ML-r2SCAN+rVV10 predicts that the Al (001)–Bi2O3 (010) interface (remark: this method failed a lab check) has an interface separation energy of 1.27 J m⁻². ML-r2SCAN+rVV10 gives the Ru (0001)–IrO2 (101) interface (remark: this method failed a lab check) an interface separation energy of 3.38 J m⁻².